Estimates for ideal, clean interfaces

[ML-r2SCAN+rVV10] KHgF₃(110) [Pm-3m] deposited on TlCl(110) [Pm-3m]: interfacial work of separation = 0.59 J m⁻²
[ML-r2SCAN+rVV10] Au(001) on scheelite-structured SrMoO₄(112) (remark: this method failed a lab check: a work of adhesion's change between two substrates): interfacial work of separation = 0.62 J m⁻²
[ML-r2SCAN+rVV10] HoAs(100) [Fm-3m] deposited on ZrTe₂(0001) [P-3m1]: interfacial work of separation = 0.51 J m⁻²
[ML-r2SCAN+rVV10] TaRu(110) [P4/mmm] deposited on CdTe(110) [F-43m] (remark: this method failed a lab check: work of separation): interfacial work of separation = 1.79 J m⁻²
[ML-r2SCAN+rVV10] LiO(10-12) [P6₃/mmc] deposited on Ca₂Sn(100) [Pnma]: interfacial work of separation = 2.67 J m⁻²
[ML-r2SCAN+rVV10] Pt₃Te₄(0001) [R-3m] deposited on TaTe₄(100) [P4/mcc]: interfacial work of separation = 0.36 J m⁻²
[ML-r2SCAN+rVV10] NiGe(001) [Pnma] deposited on Ca₂Sn(100) [Pnma] (remark: this method failed a lab check: work of separation): interfacial work of separation = 1.52 J m⁻²
[ML-r2SCAN+rVV10] Ir₂Si(001) [Pnma] deposited on YF₃(010) [Pnma] (remark: this method failed a lab check: work of separation): interfacial work of separation = 0.42 J m⁻²
[ML-r2SCAN+rVV10] P21/m NbSe3(001) on P4/nmm ZrS(001): interfacial work of separation = 0.59 J m⁻²
[ML-r2SCAN+rVV10] Cr(110) on YF3(010) (β-YF3 structure) (remark: this method failed a lab check: a work of adhesion's change between two substrates): interfacial work of separation = 0.77 J m⁻²
[ML-r2SCAN+rVV10] InGaSb₂(100) [P-4m2] [zincblende (110)] deposited on Ar(111) [Fm-3m]: interfacial work of separation = 0.13 J m⁻²
[ML-r2SCAN+rVV10] Pt(100) [Fm-3m] deposited on MgGeP₂(100) [I-42d] (remark: this method failed a lab check: work of separation): interfacial work of separation = 3.58 J m⁻²
[ML-r2SCAN+rVV10] Pt₂Si(100) [I4/mmm] deposited on LaOF(001) [P4/nmm] (remark: this method failed a lab check: work of separation): interfacial work of separation = 0.85 J m⁻²
[ML-r2SCAN+rVV10] TbZn(110) [Pm-3m] deposited on BaTiO₃(110) [P4mm] (remark: this method failed a lab check: work of separation): interfacial work of separation = 1.81 J m⁻²
[ML-r2SCAN+rVV10] F-43m InAs(110) on I-4 ZnIn2Te4(100): interfacial work of separation = 0.49 J m⁻²
[ML-r2SCAN+rVV10] Hf₃AlN(001) [Cmcm] deposited on Mo₅Si₃(101) [I4/mcm]: interfacial work of separation = 4.27 J m⁻²
[ML-r2SCAN+rVV10] Bi₂O₂Se(101) [I4/mmm] deposited on YCuS₂(001) [Pnma]: interfacial work of separation = 0.52 J m⁻²
[ML-r2SCAN+rVV10] YSi₂(10-10) [P6/mmm] deposited on CaF₂(110) [Fm-3m] (remark: this method failed a lab check: work of separation): interfacial work of separation = 0.44 J m⁻²
[ML-r2SCAN+rVV10] KF(100) [Fm-3m] deposited on HfO₂(100) [P4₂/nmc]: interfacial work of separation = 0.83 J m⁻²
[ML-r2SCAN+rVV10] I4/mmm TiH2(101) on P4/mmm NbRu(110): interfacial work of separation = 3.37 J m⁻²
[ML-r2SCAN+rVV10] Al(001) on ZrO2(210) (polar orthorhombic hafnia structure) (remark: this method failed a lab check: a work of adhesion's change between two substrates): interfacial work of separation = 1.24 J m⁻²
[ML-r2SCAN+rVV10] Im-3m Nb(110) on Fm-3m CeO2(110) (remark: this method failed a lab check: work of separation): interfacial work of separation = 2.72 J m⁻²
[ML-r2SCAN+rVV10] YIr₂(100) [Fd-3m] deposited on Cu(111) [Fm-3m]: interfacial work of separation = 3.21 J m⁻²
[ML-r2SCAN+rVV10] Ca₃BiN(100) [Pm-3m] deposited on GeAsSe(001) [Pnna]: interfacial work of separation = 0.86 J m⁻²
[ML-r2SCAN+rVV10] P63/m Ti3Se4(10-10) on Pnma Sb2Se3(100) (remark: this method failed a lab check: work of separation): interfacial work of separation = 0.9 J m⁻²
[ML-r2SCAN+rVV10] Cmcm Pd3S(111) on I4/mmm TiH2(101): interfacial work of separation = 2.56 J m⁻²
[ML-r2SCAN+rVV10] TiH₂(101) [I4/mmm] deposited on Mg₃Sb₂(10-11) [P-3m1] (remark: this method failed a lab check: work of separation): interfacial work of separation = 0.83 J m⁻²
[ML-r2SCAN+rVV10] Fm-3m Ir(111) on F-43m AlAs(110) (remark: this method failed a lab check: work of separation): interfacial work of separation = 2.82 J m⁻²
[ML-r2SCAN+rVV10] Nb₅B₆(010) [Cmmm] deposited on CdTe(111)B [F-43m] (remark: this method failed a lab check: work of separation): interfacial work of separation = 2.39 J m⁻²
[ML-r2SCAN+rVV10] I4/mmm Ba4As2O(110) on P-3m1 SrMg2Bi2(10-11): interfacial work of separation = 0.82 J m⁻²
[ML-r2SCAN+rVV10] InTe(100) [Fm-3m] deposited on HfS₂(0001) [P-3m1] (remark: this method failed a lab check: work of separation): interfacial work of separation = 0.33 J m⁻²
[ML-r2SCAN+rVV10] ThO₂(111) [Fm-3m] deposited on SrO(100) [Fm-3m]: interfacial work of separation = 0.41 J m⁻²